Estimates from a network trained on simulations for known or invented materials:

[ML-DFT (r2SCAN)] Ta2MnPd28Rh8 [P3121]: estimated band gap = 0.00 eV
[ML-r²SCAN+rVV10] Pb(001) in contact with ThO2(111) (fluorite type) (remark: this method failed a lab check): work of separation = 0.41 J/m²
[ML-DFT (r2SCAN)] ZrV2Se4 [Cm], for T = 300 K: isotopically pure lattice thermal conductivity = 5.8 W/(m K)
[ML-DFT (r2SCAN)] Ba2HfO4 [P21/c]: mean lattice thermal conductivity with one isotope of each element at 300 K by the Boltzmann equation in r2SCAN = 1.21 W/(m K)
[ML-r²SCAN+rVV10] Ni(111) on WB(112) (α-MoB structure) (remark: this method failed a lab check): work of separation = 4.52 J/m²
[ML-DFT (r2SCAN)] CoIr2Ga4 [Pmm2]: plasma frequency = 4.04 eV
[ML-r²SCAN+rVV10] amorphous aluminum calcium silicon oxide (Al0.82Ca0.11Si0.07O1.48) (remark: a learned potential made the glass): density = 3.03 g/cm³
[ML-HSE06+SOC] junction between AlxGa1−xSb (x = 0.5625) and Al0.6875Ga0.3125As0.25Sb0.75 (substrate: GaSb(001)) (remark: this method failed a lab check): electron barrier from the first layer into the second = -0.09 eV
[ML-DFT (r2SCAN)] PtGe [Pnma]: resistivity at 300 K = 22.3 μΩ cm
[ML-r²SCAN+rVV10] BaCuMgTe3 [I4mm]: formation energy = -0.99 eV per atom
[ML-DFT (r2SCAN)] Ta2InC (10-10) [P63/mmc]: work function = 4.03 eV
[ML-DFT (r2SCAN)] Zr3FZnIrAl3 [P-6]: estimated band gap = 0.00 eV